Surrogate-model predictions

P-3m1 Ti2O(0001) on Fm-3m Rb2S(111) / ML-predicted r²SCAN+rVV10 (remark: this method failed a lab check: work of separation) / work per unit area to separate the interface into two free surfaces 0.39 J/m2
tetragonal BAsO4(100)/rhombohedral CaCN2(01-12) junction / ML-predicted r²SCAN+rVV10 / work per unit area to separate the interface into two free surfaces 0.48 J/m2
I4/mmm TaNi2(112) on F-43m ScPdSb(110) / ML-predicted r²SCAN+rVV10 (remark: this method failed a lab check: work of separation) / work per unit area to separate the interface into two free surfaces 2.87 J/m2
hexagonal MgTe(10-10)/tetragonal Th2N2Te(101) junction / ML-predicted r²SCAN+rVV10 / work per unit area to separate the interface into two free surfaces 0.72 J/m2
tetragonal Cu2CdGeSe4(001)/orthorhombic CaNb2O4(100) junction / ML-predicted r²SCAN+rVV10 / work per unit area to separate the interface into two free surfaces 0.96 J/m2
tetragonal MnF2(100)/tetragonal Cs2HgO2(001) junction / ML-predicted r²SCAN+rVV10 / work per unit area to separate the interface into two free surfaces 0.29 J/m2
orthorhombic ScGe(111)/tetragonal NbP(001) junction / ML-predicted r²SCAN+rVV10 / work per unit area to separate the interface into two free surfaces 3.33 J/m2
C2/m TaSb2(001) on P-3m1 AgScSe2(10-12) / ML-predicted r²SCAN+rVV10 (remark: this method failed a lab check: work of separation) / work per unit area to separate the interface into two free surfaces 1.49 J/m2